Surrogate-model predictions

surrogate DFT (r2SCAN) predicts that migration of the cobalt interstitial in zirconia in P4_2/nmc (tetragonal, charge state 0) has a migration barrier of 1.27 eV.

ML-DFT (r2SCAN) predicts that migration of the vanadium interstitial in indium phosphide (charge state +5) has a migration barrier of 2.27 eV.

ML-predicted DFT (r2SCAN) predicts that vacancy-mediated fluorine diffusion on the silicon sublattice in silicon carbide in P6_3mc (4H, charge state 0) has a migration barrier of 6.25 eV.